Surrogate-model predictions

crystal; symmetry; case; theory; result
diamond (C); -; H-B pair (H_i–B_C); surrogate HSE06; E_bind (neutral pair from neutral constituents, energy cost of separating the pair) 3.61 eV
anatase TiO2; I41/amd; Ca on Ti's site next to interstitial O; ML-HSE06; E_bind (Ca_Ti[0] + O_i[+] ⇌ (Ca_Ti–O_i)[+], energy cost of separating the pair) 0.99 eV
tungstenite (WS2); #194; vacancy-Fe pair (VW–FeW); surrogate HSE06; E_bind (Fe_W[0] + V_W[2-] ⇌ (Fe_W–V_W)[2-], energy cost of separating the pair) 0.33 eV
wurtzite GaN; P63mc; Mg on Ga's site next to a vacancy of Ga; ML-HSE06; E_bind (EF at the CBM, energy cost of separating the pair) -1.33 eV
monoclinic HfO2; P21/c; B on Hf's site next to interstitial N; estimated HSE06; E_bind (B_Hf[-] + N_i[+] ⇌ (B_Hf–N_i)[0], energy cost of separating the pair) 2.17 eV
zincite (ZnO); -; Cr-In pair (Cr_i–In_Zn); surrogate HSE06; E_bind (In_Zn[+] + Cr_i[0] ⇌ (In_Zn–Cr_i)[+], energy cost of separating the pair) 0.13 eV
wurtzite AlN; -; Zn-P pair (ZnAl–PN); surrogate HSE06; E_bind (neutral pair from neutral constituents, energy cost of separating the pair) 1.25 eV
α-quartz SiO2; P3221; interstitial Li next to interstitial N; ML-predicted HSE06; E_bind (neutral pair from neutral constituents, energy cost of separating the pair) 5.43 eV